HgCd2O2Cl2 [C2/m], (10-1) surface by ML-DFT (r2SCAN) -> surface energy 0.3 J/m²
monoclinic Cu2Cd3Be6Br20 [C2], temperature: 300 by ML-r2SCAN+rVV10 -> lattice contribution to the thermal conductivity at 300 K (directional average, single isotope per element, r2SCAN + BTE) 0.4 W m-1 K-1
Ag(111) on InTaO4(010) (wolframite structure) by ML-r2SCAN+rVV10 with HSE06 band edges -> n-type barrier height 2.2 eV
monoclinic GaMgAgSe3 [Cm], Al_Mg by ML-DD-RSH-CAM (remark: further charges may be stable) -> (0/+1) charge transition level above the VBM 1.8 eV
Al0.3125In0.6875P/Al0.5625Ga0.4375As0.3125P0.6875 interface on a (110) In0.475Al0.525As substrate by ML-HSE06 with spin–orbit coupling (remark: this method failed a lab check) -> conduction band step from In0.6875Al0.3125P to Al0.5625Ga0.4375As0.3125P0.6875 -0.1 eV
orthorhombic Ir2As2Al [Immm] by ML-DFT (r2SCAN) -> formation energy from the elements -0.4 eV atom⁻¹
monoclinic magnesium tungsten oxide (MgWO4) [P2/c], neutral V_O, O-rich growth conditions by ML-r2SCAN+U -> formation energy 5.6 eV
tetragonal Pd2NiMn(1 1 0) slab [P4/mmm] by ML-DFT (r2SCAN) -> work function φ 4.4 eV
Ca3Ga2Ge3 [Pnma] by ML-hybrid DFT (HSE06) -> predicted E_g 0.0 eV
orthorhombic NaSnHPS4F [Pnma] by ML-r2SCAN+rVV10 (remark: without LO-TO splitting) -> highest optical phonon frequency at Γ 2674 1/cm
tetragonal V2LuGe(1 2 0) slab [P42/n] by ML-r2SCAN+rVV10 -> work function φ 3.7 eV
monoclinic Pt9Tb2Ge3 [C2/c] by ML-DFT (r2SCAN) -> shear modulus μ 53 GPa
orthorhombic RhCoCsF6 [Imma] by ML-r2SCAN+U -> m_e* 3 m_e
triclinic Pt2TlCs3I2F6 [P-1] by ML-r2SCAN+rVV10 -> hole effective mass m_p* 2.8 m_e
cubic Pd6Cr2Al13 [Im-3m] by ML-DFT (r2SCAN) -> Drude plasma frequency 3.2 eV
triclinic CaLiP3O9 [P-1], neutral V_Li, Li-rich growth conditions by ML-DFT (r2SCAN) -> formation energy 6.6 eV
tetragonal Ga2PdSc5 [I4/mcm] by ML-DFT (r2SCAN) -> Drude plasma frequency 1.8 eV
rhombohedral BaNi4Sc3 [R-3m] by ML-DFT (r2SCAN) -> formation energy from the elements -0.3 eV atom⁻¹
CdS (000-1)–RhBi interface by ML-DFT (r2SCAN) -> interfacial energy σ 0.5 J/m²
orthorhombic Y15Si20Pt21F14(1 1 2) slab [Pmmm] by ML-rev-vdW-DF2 -> work function φ 4.0 eV
monolayer α-In2Se3 (octahedral In down) on Pb(111) by ML-r2SCAN+rVV10 with HSE06 band edges (remark: this method failed a lab check) -> n-type barrier height -0.5 eV
trigonal SrGeTeO6 [P312], F_O by ML-r2SCAN with HSE06 band edges (remark: further charges may be stable) -> (-1/0) charge transition level above the VBM 3.9 eV
amorphous Ta71Mo15Se14 oxide by ML-r2SCAN+rVV10 (remark: a learned potential made the glass) -> energy of formation from the elements -2.7 eV atom⁻¹
1L MoSi2N4 contacted by Ir (100) by ML-r2SCAN+rVV10 -> unrelaxed interfacial cleavage energy 0.5 J/m²
tetragonal Bi2Ru(1 1 0) slab [I4/mcm] by ML-DFT (r2SCAN) -> work function φ 4.1 eV
orthorhombic V2MnSr3O8 [Pmc21] by ML-DFT (r2SCAN) -> formation energy from the elements -2.9 eV atom⁻¹
Y13Zn4Ru6Au11 [R3m] by ML-DFT (r2SCAN) -> Drude plasma frequency 2.1 eV
Ta2Co on 6H-SiC(0001) by ML-DFT (r2SCAN) -> interfacial energy σ 1.7 J/m²
monoclinic NdCaO4 [C2/m] by ML-r2SCAN+rVV10 -> bulk elastic modulus 109 GPa
monoclinic Li4BNbO6 [C2] by ML-DFT (r2SCAN) -> formation energy from the elements -2.6 eV atom⁻¹
3C-SiC (100)–PtCoO2 interface by ML-DFT (r2SCAN) -> interfacial energy σ -2.7 J/m²
hexagonal Sn3PtPd2Y3 [P-62m] by ML-DFT (r2SCAN) -> Drude plasma frequency 3.0 eV